Crystal & Space group & System & Functional & Remark & Result \\
\hline
TiGa3N4 & Cm & Ga and Ti on each other's sites, charge: 0 & ML-r²SCAN & - & energy to exchange two nearby atoms -0.7 eV \\
ZnSc₂Te₄ & Fd3̄m, cubic & - & ML-r2SCAN+rVV10 & - & energy of formation -1.2 eV/atom \\
SrSnO₃/CaSnO₃ heterojunction on a (001) BiGaO₃ substrate & - & - & an ML model of a dielectric-dependent hybrid + SOC & this method failed a lab check & electron barrier from the first layer into the second 0.4 eV \\
Cu₂ZnF₆ & Pnnm, orthorhombic & evaluated at temperature T = 300 K & ML-r²SCAN & - & isotopically pure lattice thermal conductivity 3.2 W/(m K) \\
Cd₄Nb₂O₉ & P3c1, trigonal & - & ML-r²SCAN & - & mean lattice thermal conductivity with one isotope of each element at 300 K by the Boltzmann equation in r2SCAN 2.0 W/(m K) \\
Ba₂Pd₂Au₃ & C2/m, monoclinic & (Au_Pd + Pd_Au) defect complex, charge: 0 & ML-r²SCAN & - & energy to exchange two nearby atoms 0.2 eV \\
Ba₂Nb₆Si₃NiO₂₄ & Cm, monoclinic & - & ML-GW (G0W0@r2SCAN) & - & estimated band gap 3.3 eV \\
ZnTa₂O₆ & P3̄, trigonal & (0001) slab & ML-r²SCAN & - & ionization energy 7.7 eV \\
ordered Mg₀.₅Zn₀.₅Se & Pna2₁, orthorhombic & vanadium incorporated on the zinc sublattice & ML-r2SCAN+rVV10 with HSE06 band edges & further charges may be stable & transition level above valence band (0/-1) 3.4 eV \\
RbCdAs & Pnma, orthorhombic & native arsenic interstitial & ML-r2SCAN+rVV10 with HSE06 band edges & further charges may be stable & transition level above valence band (0/-1) 0.4 eV \\
CuSe₄S₂Br₂ & P1̄, triclinic & - & ML-r2SCAN+rVV10 & - & hole mass 3.1 m_e \\
Cu3FeSe4 & I-42m & - & ML-r²SCAN & - & estimated band gap 0.0 eV \\